Machine-learning estimates, not calculations

θ-Al<sub>2</sub>O<sub>3</sub>, vacancy-assisted diffusion of substitutional Ni on Al sites, q=-2; surrogate HSE06; migration barrier 2.89 eV
wurtzite BeO, Ge diffusing interstitially, q=0; ML-HSE06; migration barrier 1.01 eV
3C-SiC, vacancy-assisted diffusion of substitutional N on Si sites, q=+1; ML-predicted HSE06; migration barrier 7.36 eV
C [Fd-3m], As migration by the vacancy mechanism, diamond-cubic, on C's site, paired with a vacancy of C, charge 0; surrogate r²SCAN; migration barrier 8.3 eV
bixbyite Y<sub>2</sub>O<sub>3</sub>, S diffusing interstitially, q=-2; ML-r²SCAN; migration barrier 1.63 eV
zincblende ZnSe, vacancy-assisted diffusion of substitutional Ge on Zn sites, q=-2; ML-HSE06; migration barrier 1.75 eV
zincblende GaP, vacancy-assisted diffusion of substitutional La on Ga sites, q=-3; ML-estimated HSE06; migration barrier 2.47 eV
orthorhombic YF<sub>3</sub>, vacancy-assisted diffusion of substitutional N on F sites, q=-1; ML-estimated r²SCAN; migration barrier 0.91 eV
zincblende ZnS, Co diffusing interstitially, q=+3; ML-estimated r²SCAN; migration barrier 1.14 eV
zincblende BAs, vacancy-assisted diffusion of substitutional Cu on B sites, q=-1; ML-predicted r²SCAN; migration barrier 3.33 eV
fluorite-type CaF<sub>2</sub>, vacancy-assisted diffusion of substitutional Sc on Ca sites, q=-1; estimated r²SCAN; migration barrier 2.4 eV
bulk 2H-WS<sub>2</sub>, Sb diffusing interstitially, q=0; surrogate r²SCAN; migration barrier 0.92 eV
tetragonal ZrO<sub>2</sub>, vacancy-assisted diffusion of substitutional As on O sites, q=+1; ML-HSE06; migration barrier 2.65 eV
tetragonal SnO, Pd diffusing interstitially, q=+1; ML-predicted r²SCAN; migration barrier 0.61 eV
monoclinic HfO<sub>2</sub>, N diffusing interstitially, q=+3; estimated HSE06; migration barrier 1.9 eV
zincblende CdTe, S diffusing interstitially, q=0; surrogate HSE06; migration barrier 0.64 eV